These calculated values have been blurred a little, so none is exact

InGaAs2, H(i)^+1, ordered zinc-blende
functional: approximate r2SCAN
energy barrier for diffusion (excluding formation) (along [0 1 0]): 0.27 eV

ZnS, +3 state of vacancy-mediated Cl_S (V_S partner), zinc-blende
functional: approximate r2SCAN
remark: The guest and the vacancy have formal charges of one sign, so they may repel, and be kept together only by the definition
long-range migration barrier (in all three dimensions): 1.87 eV